Estimated by a model fitted to DFT

Compound, Space group, Case, Method, "Complex binding energy ((C_{Hf}-F_{O})^{-1} formed from C_{Hf}^{-2} + F_{O}^{+1}, positive = bound) [eV]"
monoclinic HZO, "Pc, no. 7", "C–F complex (C_{Hf}–F_{O}), an ordered alloy", ML-predicted DFT-HSE06, 1.03